Machine-learning estimates, not calculations

tetragonal RbAlF₄(111) on tetragonal Ca₂ZnN₂(001)
functional: surrogate r2SCAN+rVV10
work of separation per unit area: 0.7 J/m2

β-Ta₂N(0001) on cubic BaO(100)
functional: surrogate r2SCAN+rVV10
remark: this method failed a lab check: work of separation
work of separation per unit area: 1.61 J/m2

monoclinic Ga₄GeO₈(201̄) on orthorhombic OsP₂(010)
functional: surrogate r2SCAN+rVV10
work of separation per unit area: 1.06 J/m2

orthorhombic CuTe(001) on tetragonal Ba₂ZrO₄(001)
functional: surrogate r2SCAN+rVV10
remark: this method failed a lab check: work of separation
work of separation per unit area: 0.39 J/m2

monoclinic InTaO₄(010) on orthorhombic BeSiN₂(010)
functional: surrogate r2SCAN+rVV10
work of separation per unit area: 2.55 J/m2

Pm-3m VIr3(110) on I-42d CuInS2(110)
functional: surrogate r2SCAN+rVV10
remark: this method failed a lab check: work of separation
work of separation per unit area: 2.86 J/m2

Pmn21 WTe2(001) on P63/mmc Pt2Si3(0001)
functional: surrogate r2SCAN+rVV10
work of separation per unit area: 0.8 J/m2

P63/mmc Zn(0001) on Fm-3m Au(110)
functional: surrogate r2SCAN+rVV10
work of separation per unit area: 2.19 J/m2

bcc Li(100) on fcc Al(111)
functional: surrogate r2SCAN+rVV10
work of separation per unit area: 1.29 J/m2

β′-NbRu(101) on monoclinic TiO(001)
functional: surrogate r2SCAN+rVV10
work of separation per unit area: 3.16 J/m2

cubic Ir(110) on rutile CoF₂(110)
functional: surrogate r2SCAN+rVV10
remark: this method failed a lab check: work of separation
work of separation per unit area: 1.12 J/m2

orthorhombic HfTe₅(010) on trigonal SrMg₂Bi₂(0001)
functional: surrogate r2SCAN+rVV10
remark: this method failed a lab check: work of separation
work of separation per unit area: 0.36 J/m2

cubic FeNi₃(100) on tetragonal Sr₂ZnN₂(001)
functional: surrogate r2SCAN+rVV10
remark: this method failed a lab check: work of separation
work of separation per unit area: 1.01 J/m2

cubic FeNi₃(100) on cubic V₃Sb(111)
functional: surrogate r2SCAN+rVV10
work of separation per unit area: 4.56 J/m2

rhombohedral ZnPtF₆(011̄2) on orthorhombic Ca₂Ga₂O₅(010)
functional: surrogate r2SCAN+rVV10
work of separation per unit area: 1.32 J/m2